Learned estimates of DFT results for known or invented materials

ZnSbO2Cl (space group P21/m) / ML-DFT-r2SCAN / r2SCAN-calculated ε_inf: 4.29
promethium manganese oxide (Pm7Mn9O28) (space group Cm) / ML-DFT-HSE06 / ε∞: 6.62
LaNbO6Se (space group P-1) / ML-DFT-HSE06 / ε∞: 3.89
lanthanum copper oxide (LaCu2O4) (space group I41/a) / ML-r2SCAN and HSE06 / ε∞: 6.00